Machine-learning estimates, not calculations

At the surrogate r2SCAN+rVV10 level, Co2FeAl(110) on top of IrSi(010) shows a work of separation of 3.98 J/m^2. According to surrogate r2SCAN+rVV10, the ThO2(111)/Na(110) interface (remark: this method failed a lab check: a work of adhesion's change between two substrates) has a work of separation of 0.37 J/m^2. According to surrogate r2SCAN+rVV10, the Al-terminated Ti3AlC2(0001)/Ni(111) interface (remark: this method has passed no lab check, and failed one on pairs that react) has a work of separation of 4.38 J/m^2. According to surrogate r2SCAN+rVV10, Ge(110) on top of AlInAs2(100) [zincblende (110)] has a work of separation of 1.98 J/m^2. According to surrogate r2SCAN+rVV10, ScNbO4(11-1) on top of Li3Sb(110) has a work of separation of 0.93 J/m^2. According to surrogate r2SCAN+rVV10, Cmcm Hf3AlN(010) on P4/nmm Ta2Se(001) has a work of separation of 2.05 J/m^2. At the surrogate r2SCAN+rVV10 level, LaPt2(111) on top of Sc3InN(111) shows a work of separation of 2.88 J/m^2. According to surrogate r2SCAN+rVV10, the BaWO4(101)/Ag(001) interface (remark: this method failed a lab check: a work of adhesion's change between two substrates) has a work of separation of 0.49 J/m^2. According to surrogate r2SCAN+rVV10, SiO2(100) (P4_12_12) on top of Gd3BiO3(20-1) has a work of separation of 2.5 J/m^2. According to surrogate r2SCAN+rVV10, Ti2AlN(10-10) on top of Bi2O3(010) (remark: this method failed a lab check: work of separation) has a work of separation of 1.07 J/m^2. According to surrogate r2SCAN+rVV10, WC(10-11) on top of ZrGe2(001) has a work of separation of 3.54 J/m^2. At the surrogate r2SCAN+rVV10 level, CdZnTe2(100) [zincblende (110)] on top of ZnSnSb2(110) shows a work of separation of 1 J/m^2. At the surrogate r2SCAN+rVV10 level, Ag(110) on top of SmRh(110) shows a work of separation of 2.26 J/m^2. At the surrogate r2SCAN+rVV10 level, Ag(110) on top of tetragonal MoO2(001) shows a work of separation of 1.27 J/m^2. At the surrogate r2SCAN+rVV10 level, Ta2B(211) on top of Mo2N(101) shows a work of separation of 5.35 J/m^2. According to surrogate r2SCAN+rVV10, YPt2(111) on top of Cs2O(0001) (remark: this method failed a lab check: work of separation) has a work of separation of 0.71 J/m^2.